ML estimates.

- NiMn2Si2O7 (C2/c), (001) face: ML-r2SCAN+U half the trace of the surface stress tensor (tensile positive) 1.6 N/m
- Ca12HfSn3S17 (P-3m1), (0001) face: ML-r2SCAN+rVV10 half the trace of the surface stress tensor (tensile positive) 0.3 N/m
- ZrNiFe (Pnma), (100) surface: ML-DFT-r2SCAN half the trace of the surface stress tensor (tensile positive) 1.5 N/m
- Ti5FeSn3 (Pbcm), (110) surface: ML-DFT-r2SCAN half the trace of the surface stress tensor (tensile positive) 2.2 N/m
- potassium sulfamate (Pbcm), (010) face: ML-DFT-r2SCAN half the trace of the surface stress tensor (tensile positive) 0.1 N/m
- RhSi2 (I4/mmm), (105) surface: ML-DFT-r2SCAN half the trace of the surface stress tensor (tensile positive) 0.4 N/m
- K2Cu(TiO3)2 (Fdd2), (100) surface: ML-DFT-r2SCAN half the trace of the surface stress tensor (tensile positive) 0.6 N/m
- LiZn3InS5 (P1), (012) face: ML-DFT-r2SCAN half the trace of the surface stress tensor (tensile positive) 0.1 N/m
- CaGeAs2 (I-42d), (101) face: ML-DFT-r2SCAN half the trace of the surface stress tensor (tensile positive) 1.1 N/m
- Co2NiCu (P4mm), (001) face: ML-DFT-r2SCAN half the trace of the surface stress tensor (tensile positive) 1.8 N/m
- Sr2La2CaIrO8 (P-1), (001) face: ML-DFT-r2SCAN half the trace of the surface stress tensor (tensile positive) 0.7 N/m
- Ra2BiSbO6 (R-3), (11-20) surface: ML-DFT-r2SCAN half the trace of the surface stress tensor (tensile positive) 0.3 N/m
- MgSnO2F2 (Pca21), (100) surface: ML-DFT-r2SCAN half the trace of the surface stress tensor (tensile positive) -0.2 N/m
- SmPd3B2 (P6/mmm), (10-11) face: ML-DFT-r2SCAN half the trace of the surface stress tensor (tensile positive) 1.2 N/m
- KSn6O3NH2Cl2 (P-1), (01-1) face: ML-r2SCAN+rVV10 half the trace of the surface stress tensor (tensile positive) 0.0 N/m
- ZnMo6S8 (R-3), (01-12) face: ML-DFT-r2SCAN half the trace of the surface stress tensor (tensile positive) 0.0 N/m
- EuIrAl4Zn2 (P4/mmm), (001) surface: ML-DFT-r2SCAN half the trace of the surface stress tensor (tensile positive) 0.7 N/m
- AuZnGa4 (P-62m), (20-21) surface: ML-DFT-r2SCAN half the trace of the surface stress tensor (tensile positive) 1.2 N/m
- scandium aluminate (C2/c), (001) face: ML-DFT-r2SCAN half the trace of the surface stress tensor (tensile positive) 2.2 N/m
- Cs2AgCd (Cmcm), (310) face: ML-DFT-r2SCAN half the trace of the surface stress tensor (tensile positive) 0.2 N/m
- MgSbO2Cl (P21/m), (001) face: ML-DFT-r2SCAN half the trace of the surface stress tensor (tensile positive) 0.4 N/m
- Sc4NiP (P4/mcc), (100) face: ML-DFT-r2SCAN half the trace of the surface stress tensor (tensile positive) 0.9 N/m
- Ta4Cr5 (I4/mmm), (100) face: ML-DFT-r2SCAN half the trace of the surface stress tensor (tensile positive) 1.6 N/m
- CrNi6Rh5 (I-4), (110) face: ML-DFT-r2SCAN half the trace of the surface stress tensor (tensile positive) 1.5 N/m